Output of a DFT surrogate for real and hypothetical materials (not calculations):

V-Cr-Co compound V$_{3}$Cr$_{3}$Co [Cmcm]; ML-DFT-r2SCAN; energy advantage of parallel spin alignment over the best alternative arrangement -130 meV per magnetic atom
lanthanum aluminum selenide La$_{3}$AlSe$_{6}$ [Cmc2$_{1}$]; ML-r²SCAN+rVV10 and r²SCAN; magnitude of the hydrostatic piezoelectric strain constant 0.82 pC/N
TaScPd2Zn [I-4m2]; ML-DFT-r2SCAN; Im ε$_{inter}$ at ħω = 3 eV 13.2
KTa$_{3}$S$_{4}$O$_{4}$ [Ibam]; ML-DFT-r2SCAN; ionic part of the relative permittivity 19.8
Zr-Pd-Zn compound Zr$_{4}$PdZn$_{3}$ [P4/mmm]; ML-DFT-r2SCAN; Im ε$_{inter}$ at ħω = 3 eV 12.5
TlRhF4 [C2/c]; ML-r²SCAN shifted to the HSE06 gap; α$_{dir}$(589 nm) 0.0 per μm
CaPtO2 [C2/m]; ML-r²SCAN and HSE06; total infrared intensity 2318 km/mol
SbAs [Pm$\bar{3}$m]; ML-DFT-r2SCAN; modulus of elasticity in tension 34.2 GPa